| Crystal | Space group | Theory | Polaron-renormalised hole mass [m0] |
|---|---|---|---|
| monoclinic Zn3OS2 | #9 | ML-r2SCAN meta-GGA | 1.13 |
| triclinic TmAsSe3S | #2 | ML-r2SCAN+rVV10 and r2SCAN | 1.28 |
| triclinic BeAl2Te2Se2 | #1 | ML-r2SCAN+rVV10 and r2SCAN | 0.63 |
| CdZnSe2 | P-4m2 | ML-r2SCAN meta-GGA | 0.59 |
| SnAs4S7 | P21/m | ML-r2SCAN+rVV10 and r2SCAN | 1.11 |
| orthorhombic Ca3In2P4 | #58 | ML-r2SCAN meta-GGA | 0.41 |
| Zn2As2O7 | P21/c | ML-r2SCAN+U | 7.7 |
| hexagonal Cs10Si3Hg2Se8S12 | #190 | ML-r2SCAN+rVV10 and r2SCAN | 9.3 |